A fitted model's guesses for real and hypothetical materials (not simulated directly)

ML-DFT-r2SCAN run on TaCrPt2 (P4/mmm, #123), (104) surface plane finished: E_vac − E_F = 4.8 eV
ML-DFT-HSE06 run on SrCa(SO4)2 (P-3m1, #164) finished: electronic dielectric constant = 2.3